Approximate values from a learned model for materials that may not exist (not simulated directly):

With ML-r2SCAN+U, we obtain for HoLuO4 in I4122 an electron density-of-states effective mass of 2.54 m_e.